ML-r²SCAN+U shifted to the HSE06 gap gives lithium chromium fluoride (Li3CrF6) (P21/c) a Δn(589 nm) of 0.008. ML-r²SCAN+U predicts that Ca6V2Si3O16 (Amm2) has a Δn(589 nm) of 0.09.